# Properties predicted by machine learning for materials that may not exist

crystalline Ta3NiN4/Al2O3 interface
functional: ML-r2SCAN
remark: a learned potential made the glass
unrelaxed work of separation: 1.10 J/m²

LiGa3P2S2 in No. 42
functional: ML-r2SCAN
estimated bandgap: 2.05 eV

NaSr2OsO6 in No. 14
functional: ML-r2SCAN
formation enthalpy: -2.18 eV per atom

interface of In0.5Al0.375Ga0.125As0.125P0.875 with AlP, strained to GaAs (001)
functional: ML-HSE06 + spin-orbit coupling
remark: this method failed a lab check
conduction band lineup (AlP measured from In0.5Al0.375Ga0.125As0.125P0.875): -0.54 eV

La2ThSe5 in Pnma, temperature: 300
functional: ML-r2SCAN+rVV10
directionally averaged lattice thermal conductivity κl at 300 K for a monoisotopic composition (Peierls–Boltzmann equation, r2SCAN): 1.61 W/(m K)

Y0.85Nb0.09Zr0.06O1.62 glass
functional: ML-r2SCAN+rVV10
remark: a learned potential made the glass
density: 5.18 g cm⁻³

orthorhombic Sc2Te3 (001) contacted by tetragonal ZrH2 (101)
functional: ML-r2SCAN+rVV10 with HSE06 band edges
remark: this method failed a lab check
n-type Schottky barrier height: 0.09 eV

Te0.38Sn0.34Se0.25Sb0.03 glass
functional: ML-r2SCAN with HSE06's shift
remark: a learned potential made the glass; this method failed a lab check
estimated Eg (Tauc): 0.50 eV